Estimated by a model fitted to DFT

At the ML-estimated r²SCAN+rVV10 level, Fm-3m Na2Se(110) covered by P212121 Ag2SiO3(001) shows an ideal work of separation of 1.45 J/m^2.
At the ML-estimated r²SCAN+rVV10 level, P-31m CdAs2O6(10-11) covered by I4/mmm ZrH2(101) (remark: this method failed a lab check: work of separation) shows an ideal work of separation of 2.4 J/m^2.
According to ML-estimated r²SCAN+rVV10, Pnma NdRhO3(100) on R-3m SrCN2(01-12) has an ideal work of separation of 1.56 J/m^2.
According to ML-estimated r²SCAN+rVV10, C2/c ZrMo2O8(001) on Fm-3m BaO(100) has an ideal work of separation of 0.59 J/m^2.